Machine-learning estimates, not calculations

According to ML-estimated HSE06, N on C's site next to interstitial Na in 4H-SiC has a stabilization energy of the pair in N_C(+1) + Na_i(+1) → N_C–Na_i(+2) of -0.52 eV.
At the estimated r2SCAN level, As-site F with an adjacent As vacancy, q = +1 in AlAs (space group F-43m) (zinc-blende) shows a migration enthalpy of 2.46 eV.
According to surrogate HSE06, C on the Hf site paired with a F interstitial in baddeleyite-type HfO2 (remark: shallow levels aren't counted) has a transition level above valence band (-3/-5) of 5.37 eV.
At the ML-HSE06 level, Ar migration by the interstitial mechanism in AlN (space group P63mc) (wurtzite, charge 0) shows a hopping barrier for long-range diffusion of 0.99 eV.